Surrogate-model predictions

Crystal & Method & Remark & Work of separation [J/m²] \\
\hline
Fd-3m LaRu2(100) on I41/amd Mo2N(001) & ML-predicted r²SCAN+rVV10 & - & 3.13 \\
orthorhombic cobalt digermanide (110) on cubic FeCo (110) & ML-predicted r²SCAN+rVV10 & - & 3.61 \\
rhombohedral RbDyO2 (0001) on titanium dioxide (100) (P4_2/mnm) & ML-predicted r²SCAN+rVV10 & - & 0.45 \\
cubic lutetium monosulfide (100) on tetragonal niobium arsenide (001) & ML-predicted r²SCAN+rVV10 & - & 2.6 \\
P42/nmc ZrO2(101) on P63mc AlN(0001)A & ML-predicted r²SCAN+rVV10 & - & 2.86 \\
cubic lanthanum aluminate (110) on cubic lithium selenide (110) & ML-predicted r²SCAN+rVV10 & - & 0.77 \\
Pm-3m BaNbO3(100) on Pm-3n W(100) & ML-predicted r²SCAN+rVV10 & - & 3.05 \\
tetragonal InGaSb2 (112) [zincblende (110)] on tetragonal zirconia (100) & ML-predicted r²SCAN+rVV10 & - & 0.73 \\
Fm-3m YSe(100) on P4/mbm Mo3B2(201) & ML-predicted r²SCAN+rVV10 & - & 1.99 \\
Fd-3m PrPt2(100) on P63/mmc Hf3Al3C5(0001) & ML-predicted r²SCAN+rVV10 & - & 3.24 \\
R-3m Ba3Nb2O8(0001) on F-43m InAs(110) & ML-predicted r²SCAN+rVV10 & - & 0.3 \\
monoclinic Ba2ZnO3 (001) on cubic zinc gallate (100) & ML-predicted r²SCAN+rVV10 & - & 2.15 \\
P4/mmm CoPt(100) on F-43m GaAs(111)B & ML-predicted r²SCAN+rVV10 & this method failed a lab check: work of separation & 2.82 \\
cubic NbIr3 (111) on hexagonal Hf3Al3C5 (0001) & ML-predicted r²SCAN+rVV10 & - & 4.49 \\
rhenium (0001)/calcium tungstate (112) interface & ML-predicted r²SCAN+rVV10 & this method failed a lab check: a work of adhesion's change between two substrates & 0.93 \\
cubic platinum (100) on trigonal silicon ditelluride (10-10) & ML-predicted r²SCAN+rVV10 & - & 3.01 \\
Pm-3m ZrRu(110) on P-62m Pd2Si(0001) & ML-predicted r²SCAN+rVV10 & - & 3.65 \\
trigonal Sb2Te (0001) on orthorhombic silicon diselenide (100) & ML-predicted r²SCAN+rVV10 & this method failed a lab check: work of separation & 0.17 \\
cubic Nb3Au (100) on orthorhombic Pd7Se4 (010) & ML-predicted r²SCAN+rVV10 & - & 3.97 \\
Pm-3n Nb3Pt(110) on Fd-3m Gd2Sn2O7(110) & ML-predicted r²SCAN+rVV10 & this method failed a lab check: work of separation & 2.62 \\
tetragonal Sr2Nb5O9 (001) on cubic TbZn (110) & ML-predicted r²SCAN+rVV10 & - & 2.03 \\
cubic TiW (100) [bcc (100)] on hexagonal ruthenium (10-10) & ML-predicted r²SCAN+rVV10 & - & 5.34 \\
tetragonal Cr5B3 (112) on hexagonal neodymium (0001) & ML-predicted r²SCAN+rVV10 & - & 3.55 \\
cubic iridium (110) on hexagonal Ru7B3 (10-10) & ML-predicted r²SCAN+rVV10 & - & 5.19 \\
cubic aluminum (111) on cubic rubidium hexachloroplumbate (110) & ML-predicted r²SCAN+rVV10 & this method failed a lab check: work of separation & 1.21 \\
tetragonal Hf5Te4 (110) on cubic molybdenum (111) & ML-predicted r²SCAN+rVV10 & - & 2.09 \\
cubic NdHg (111) on orthorhombic tungsten ditelluride (001) & ML-predicted r²SCAN+rVV10 & - & 1.16 \\
hexagonal magnesium (0001) on cubic rubidium auride (100) & ML-predicted r²SCAN+rVV10 & this method failed a lab check: work of separation & 1 \\
trigonal SrZn2As2 (0001) on cubic cuprous oxide (111) & ML-predicted r²SCAN+rVV10 & - & 1.2 \\
cubic PdCu3 (100) on cubic strontium titanate (100) & ML-predicted r²SCAN+rVV10 & this method failed a lab check: work of separation & 1.49 \\
hexagonal Sc5Si3 (0001) on orthorhombic Ag2BaSnS4 (100) & ML-predicted r²SCAN+rVV10 & this method failed a lab check: work of separation & 2.3 \\
R-3 YI3(0001) on P41212 TeO2(110) & ML-predicted r²SCAN+rVV10 & - & 0.19 \\